# Approximate values from a learned model for known or invented materials (not first-principles results)

Calculations on the V2C/O-terminated diamond(111) contact with ML-r2SCAN with HSE06 band edges (remark: this method failed a lab check) yield a Schottky barrier height for electrons of 3.4 eV.
Calculations on the CrB/GaAs(110) contact with ML-r2SCAN with HSE06 band edges (remark: this method failed a lab check) yield a Schottky barrier height for electrons of 0.4 eV.
Calculations on the Zr3Si2/O-terminated diamond(001) contact with ML-r2SCAN with HSE06 band edges (remark: this method failed a lab check) yield a Schottky barrier height for electrons of 3.2 eV.
Calculations on the PtTe/4H-SiC(0001) contact with ML-r2SCAN with HSE06 band edges (remark: this method failed a lab check) yield a Schottky barrier height for electrons of 1.2 eV.
Calculations on the YGa2/4H-SiC(0001) contact with ML-r2SCAN with HSE06 band edges (remark: this method failed a lab check) yield a Schottky barrier height for electrons of 1.3 eV.
Calculations on the Bi/AlN(0001) contact with ML-r2SCAN with HSE06 band edges (remark: this method failed a lab check) yield a Schottky barrier height for electrons of 2.0 eV.
Calculations on the RhAs/SiGe(110) contact with ML-r2SCAN with HSE06 band edges (remark: this method failed a lab check) yield a Schottky barrier height for electrons of 0.8 eV.
Calculations on NbTe2 on SiGe(110) with ML-r2SCAN with HSE06 band edges (remark: this method failed a lab check) yield a Schottky barrier height for electrons of 0.6 eV.
Calculations on the LaSi/AlP(001) contact with ML-r2SCAN with HSE06 band edges (remark: this method failed a lab check) yield a Schottky barrier height for electrons of 0.4 eV.
Calculations on the CuS2/AlGaN2(10-10) contact with ML-r2SCAN with HSE06 band edges (remark: this method failed a lab check) yield a Schottky barrier height for electrons of 2.0 eV.
Calculations on the VSn2/InGaAs2(001) contact with ML-r2SCAN with HSE06 band edges (remark: this method failed a lab check) yield a Schottky barrier height for electrons of 0.0 eV.
With ML-r2SCAN with HSE06 band edges, we obtain for the ZrRuSi/Si(110) contact (remark: this method failed a lab check) a Schottky barrier height for electrons of 0.3 eV.
With ML-r2SCAN with HSE06 band edges, we obtain for the TaIr/4H-SiC(000-1) contact (remark: this method failed a lab check) a Schottky barrier height for electrons of 1.0 eV.
Calculations on the HfGa3/Si(110) contact, with Zr segregation with ML-r2SCAN with HSE06 band edges (remark: this method failed a lab check) yield a Schottky barrier height for electrons of 0.4 eV.
With ML-r2SCAN with HSE06 band edges, we obtain for the LaC2/SiGe(110) contact (remark: this method failed a lab check) a Schottky barrier height for electrons of 0.7 eV.
Calculations on Mo3Si on β-Ga2O3(001) with ML-r2SCAN with HSE06 band edges (remark: this method failed a lab check) yield a Schottky barrier height for electrons of 0.4 eV.
With ML-r2SCAN with HSE06 band edges, we obtain for the V2Ga5/diamond(111) contact (remark: this method failed a lab check) a Schottky barrier height for electrons of 4.1 eV.
Calculations on ScSe on InGaP2(001) with ML-r2SCAN with HSE06 band edges (remark: this method failed a lab check) yield a Schottky barrier height for electrons of 0.8 eV.
With ML-r2SCAN with HSE06 band edges, we obtain for the Zr3Si2/AlGaAs2(001) contact (remark: this method failed a lab check) a Schottky barrier height for electrons of 0.8 eV.
With ML-r2SCAN with HSE06 band edges, we obtain for the IrGa/In2AsP(001) contact (remark: this method failed a lab check) a Schottky barrier height for electrons of 0.0 eV.
Calculations on the YS/BP(110) contact with ML-r2SCAN with HSE06 band edges (remark: this method failed a lab check) yield a Schottky barrier height for electrons of 1.6 eV.
With ML-r2SCAN with HSE06 band edges, we obtain for LaPt2 on α-Ga2O3(11-20) (remark: this method failed a lab check) a Schottky barrier height for electrons of 0.8 eV.
Calculations on the HfRh/diamond(110) contact with ML-r2SCAN with HSE06 band edges (remark: this method failed a lab check) yield a Schottky barrier height for electrons of 4.4 eV.
With ML-r2SCAN with HSE06 band edges, we obtain for the Sc5Si3/Si(110) contact (remark: this method failed a lab check) a Schottky barrier height for electrons of 0.3 eV.